Estimates for ideal, clean interfaces

Compound	Functional	Remark	Result
Fm-3m NiSi2(111) on R-3 ZnSnF6(01-12)	ML-r2SCAN+rVV10	this method failed a lab check: work of separation	work of interfacial separation 0.42 J/m2
tetragonal MnPd (001) with a cubic Ni (111) overlayer	ML-r2SCAN+rVV10	-	work of interfacial separation 4.16 J/m2
cubic PdCu<sub>3</sub> (100) with an orthorhombic HfSi (110) overlayer	ML-r2SCAN+rVV10	-	work of interfacial separation 3.33 J/m2
cubic CaF<sub>2</sub> (111) with a tetragonal Gd<sub>2</sub>BiO<sub>2</sub> (001) overlayer	ML-r2SCAN+rVV10	this method failed a lab check: work of separation	work of interfacial separation 0.87 J/m2
cubic Ca<sub>3</sub>PN (110) with a hexagonal Re (0001) overlayer	ML-r2SCAN+rVV10	this method failed a lab check: work of separation	work of interfacial separation 1.29 J/m2
orthorhombic FeAl<sub>3</sub>Si<sub>2</sub> (110) with a hexagonal Os (0001) overlayer	ML-r2SCAN+rVV10	-	work of interfacial separation 4.6 J/m2
cubic BaF<sub>2</sub> (111) with a triclinic HfZrO<sub>4</sub> (001) [baddeleyite (001)] overlayer	ML-r2SCAN+rVV10	-	work of interfacial separation 1.45 J/m2
orthorhombic MoP<sub>2</sub> (111) with a hexagonal Ti<sub>2</sub>GaN (0001) overlayer	ML-r2SCAN+rVV10	-	work of interfacial separation 4.44 J/m2
tetragonal MnPt (001) with a cubic Ir (110) overlayer	ML-r2SCAN+rVV10	-	work of interfacial separation 5.34 J/m2
Fm-3m Ca(111) on P213 RhSi(111)	ML-r2SCAN+rVV10	-	work of interfacial separation 3.15 J/m2
cubic CaTe (100) with a TiSi<sub>2</sub> (111) (Fddd) overlayer	ML-r2SCAN+rVV10	this method failed a lab check: work of separation	work of interfacial separation 0.49 J/m2
orthorhombic AlGaN<sub>2</sub> (010) [wurtzite (10-10)] with a hexagonal ZrNi<sub>3</sub> (10-10) overlayer	ML-r2SCAN+rVV10	this method failed a lab check: work of separation	work of interfacial separation 3.2 J/m2
R-3c InF3(10-14) on R3m GeTe(11-20)	ML-r2SCAN+rVV10	-	work of interfacial separation 0.71 J/m2
F-43m CuI(100) on I-42d CuAlTe2(001)	ML-r2SCAN+rVV10	-	work of interfacial separation 1.18 J/m2
tetragonal La<sub>2</sub>O<sub>2</sub>Te (102) with an orthorhombic SrSn (111) overlayer	ML-r2SCAN+rVV10	this method failed a lab check: work of separation	work of interfacial separation 0.73 J/m2
Y(0001) on B-ended Ta2B(001) (CuAl2 structure)	ML-r2SCAN+rVV10	this method has passed no lab check, and failed one on pairs that react	work of separation (WoS) 3.49 J/m2
Pm-3m SrTl(110) on Pm-3m SmRh(110)	ML-r2SCAN+rVV10	-	work of interfacial separation 1.67 J/m2
orthorhombic K<sub>2</sub>PtS<sub>2</sub> (011) with a tetragonal V<sub>3</sub>B<sub>2</sub> (100) overlayer	ML-r2SCAN+rVV10	this method failed a lab check: work of separation	work of interfacial separation 1.33 J/m2
I4/mmm WSi2(001) on P63/mmc NiSb(10-10)	ML-r2SCAN+rVV10	-	work of interfacial separation 1.63 J/m2
cubic PbS (100) with a monoclinic CoGe (110) overlayer	ML-r2SCAN+rVV10	this method failed a lab check: work of separation	work of interfacial separation 1.4 J/m2
I4/mcm Co2B(110) on Pm-3m LaPd3(100)	ML-r2SCAN+rVV10	-	work of interfacial separation 3.52 J/m2
P42/mnm RuO2(110) on Ibam Ba2ZnSb2(010)	ML-r2SCAN+rVV10	this method failed a lab check: work of separation	work of interfacial separation 1.55 J/m2
Rh (111)/calcium hexaboride-structured LaB<sub>6</sub> (111) interface	ML-r2SCAN+rVV10	this method has passed no lab check, and failed one on pairs that react	work of separation (WoS) 3.4 J/m2
tetragonal Ta<sub>4</sub>N<sub>5</sub> (001) with a cubic HfC (100) overlayer	ML-r2SCAN+rVV10	-	work of interfacial separation 2.57 J/m2